Machine-learning estimates, not calculations

Task: estimate the surrogate r2SCAN+rVV10 result for I4₁md niobium phosphide (001) on top of P4/mmm BaNb₄O₆(001).
Answer: work of separation per unit area 2.3 J/m^2